Output of a DFT surrogate for materials that may not exist:

With ML-r²SCAN+rVV10, we obtain for Pb₇₆Ge₁₁As₉Se₄ glass (remark: a learned potential made the glass) a Young's modulus (Y) of 28.2 GPa. With ML-r²SCAN+rVV10, we obtain for Y₂₃Sb₁₉Te₇Se₅₁ glass (remark: a learned potential made the glass) a Young's modulus (Y) of 34.2 GPa. With ML-r²SCAN+rVV10, we obtain for Ge₁₂As₇₄Sb₁₄ glass (remark: a learned potential made the glass) a Young's modulus (Y) of 33.5 GPa. With ML-r2SCAN, we obtain for amorphous Co66B22Fe12 (remark: a learned potential made the glass; the modulus is about 15% above a fully relaxed glass's) a Young's modulus (Y) of 184 GPa.